However they are worded, all statements below give machine-learned estimates of the named method's results, not calculations or measurements. Some random noise has been added.

The ML-estimated HSE06 data give the neutral-state binding energy for nitrogen on the Se sublattice and an extra nickel atom on the monolayer in adjacent positions in the 1L-WSe2 lattice as 2.22 eV.
Here the E<sub>b</sub> (neutral defects, > 0 is attractive) for the palladium-nickel pair (Pd<sub>Si</sub>–Ni<sub>i</sub>) in diamond cubic Si (Fd-3m, cubic) is given by ML-estimated HSE06 as about 1.6 eV.
For the work of separation (relaxed, with the impurity staying on whichever surface gives the lower energy) for Pt(001) deposited over an amount of sulfur equivalent to 1.00 ML on O-terminated PdCoO2(0001) (remark: this method has passed no lab check, and failed one on pairs that react), the ML-estimated r²SCAN+rVV10 value is about 0.4 J m⁻².
With exchange and correlation described by ML-estimated HSE06, the binding energy (neutral pair relative to its separate neutral parts, positive if bound) for an adsorbed lithium atom and an extra hafnium atom on the monolayer on neighbouring sites in 1L-MoTe2 is 1.73 eV.
Checked the ML-estimated HSE06 pair binding energy for neutral pair from neutral constituents (energy cost of separating the pair) for the cobalt–antimony complex (Co$_\text{Mo}$–Sb$_\text{S}$) in 2H-MoS$_2$ (P6$_3$/mmc) and got about 1.30 eV.
We consider interstitial Au next to interstitial Pt in diamond cubic Si (Fd-3m), for which the ML-estimated HSE06 binding energy (positive if they attract) (between neutral defects) is 1.65 eV.
The short answer is that the ML-estimated r2SCAN segregation energy (final minus initial energy as the dopant leaves the semiconductor interior for the best interface site) for one molybdenum atom in an interstitial position sitting between the Gd film and the SiGe(110) surface (remark: an idealized interface) is about -3.05 eV.
For reference, the ML-estimated HSE06 binding energy (energy released when two neutral defects form a neutral pair) for a single boron atom replacing Mo adjacent to selenium occupying one S site in 1L-MoS2 is 0.3 eV.
